Estimates, from a fitted model

ML-estimated energy gap [eV]:
Li5IO6 (R-3c, No. 167), 4.15
LiZnSb0.3P0.7, 1.52
Tb2Sn2S7, 1.57
Rb2GaP3Te9, 1.20
SrCrBiSe4, 0.69
Sr2YSbO6, 4.14
Te0.9Se0.1, 0.47
NdCoO2, 1.28